(Al2O3)0.76(Sc2O3)0.24 glass
functional: ML-r²SCAN+rVV10
remark: a learned potential made the glass
modulus of elasticity in tension: 148 GPa

junction between In0.25Al0.75As0.4375Sb0.5625 and InxAl1−xAs (x = 0.3125), (001) orientation, at the in-plane lattice constant of GaSb
functional: ML-HSE06+SOC
remark: this method failed a lab check
CBO (In0.3125Al0.6875As − In0.25Al0.75As0.4375Sb0.5625): -0.4 eV

C2/m BiSe2 (10-1)/P-31m PbSb2O6 (11-20) interface
functional: ML-r²SCAN+rVV10 with HSE06 band edges
VBO (BiSe2 − PbSb2O6): 1.7 eV

HfCoO3 [No. 148], (0001) slab
functional: ML-r²SCAN+U
ionization energy: 5.3 eV

Ir(001) on NbSi2(0001) (C40 structure)
functional: ML-r²SCAN+rVV10
remark: this method failed a lab check
work of separation (WoS): 5.8 J/m²

Bi (0001) on top of MgCO3 (10−14)
functional: ML-r²SCAN+rVV10
remark: this method failed a lab check
work of separation (WoS): 0.2 J/m²

Sc2Fe3 [I4/mmm]
functional: ML-r²SCAN
remark: without LO-TO splitting
highest optical phonon frequency at Γ: 283 1/cm

SiTiN2 [No. 123], (110) slab
functional: ML-r²SCAN
Cl adsorption energy (r2SCAN): -1.9 eV

CoAlB [No. 62], (112) slab
functional: ML-r²SCAN
workfunction: 4.7 eV

B6PoO12 [R-3], (10-11) surface
functional: ML-r²SCAN
ionization energy: 7.6 eV

MgCo4O8 [No. 12]
functional: ML-HSE06
estimated bandgap: 2.5 eV

KCuSe2 [No. 127]
functional: ML-HSE06, on the structure from r²SCAN+rVV10
high-frequency dielectric constant (HSE06): 6.8

Pb (111) on top of YF3 (001)
functional: ML-r²SCAN+rVV10
remark: this method failed a lab check
work of separation (WoS): 0.4 J/m²

TiTa2C2 [No. 70], neutral carbon monovacancy (V_C), C-rich
functional: ML-r²SCAN
E_f: 2.4 eV

P-3m1 AgScSe2 (0001) on a P4/nmm LaOF (001) substrate
functional: ML-r²SCAN+rVV10
remark: this method failed a lab check
work of interfacial separation: 0.9 J/m²

Ba4Se3S [No. 13]
functional: ML-r²SCAN+rVV10
hole eff. mass: 0.9 m_0